According to ML-r²SCAN, BaSrCaUO6 (P21/c) has an estimated band gap of 2.43 eV.

According to ML-r2SCAN with HSE06's shift, Ge27S61Sn12 glass (remark: a learned potential made the glass; this method failed a lab check) has an estimated Tauc gap of 1.86 eV.

At the ML-r²SCAN level, the (111) surface of Dy2Rh3Ta5 (C2/c) shows a work function of 3.50 eV.

At the ML model of the study of a defect (r2SCAN, against HSE06's band edges) level, Cr on Ge's site in ZnGeP2 (I-42d) (remark: further charges may be stable) shows a defect's formation energy in mid-gap, under the growth that favours it of 1.17 eV.

At the ML-r²SCAN level, Y5P2Ru2PtC2 (C2) shows a bulk modulus of 117 GPa.

According to ML-r²SCAN, Ba2ZnGa3 (Fmmm) has a shear modulus of 23.4 GPa.

According to ML-r²SCAN, Ba2Be2ThO6 (C2/m) has an estimated band gap of 4.39 eV.

According to ML-r2SCAN+rVV10, Rb6P4Pb6O19 (C2/c) has an electron effective mass of 0.92 m_e.

At the ML-HSE level, SnMg5Cl12 (C2/m) shows an estimated band gap of 4.67 eV.

According to ML-GGA-PBEsol, the (110) surface of Zr16N15 (Im-3m) has a surface energy of 2.22 J/m2.

According to ML-r²SCAN, a PdLa gate on a-Al2O3 (remark: a learned potential made the glass) has a unrelaxed work of separation of 2.47 J/m².

At the ML-r2SCAN and r2SCAN+rVV10 level, CsErCdTe3 (Cmcm) shows an electronic permittivity of 6.13.